{"formula": "PrScTa2SiB9 (20-21) surface", "sg": "P6/mmm, no. 191", "xc": "ML-r2SCAN meta-GGA", "vacuum work function [eV]": 3.81}
{"formula": "BaCa2Au4 (110) surface", "sg": "I4/mmm, no. 139", "xc": "ML-r2SCAN meta-GGA", "vacuum work function [eV]": 2.90}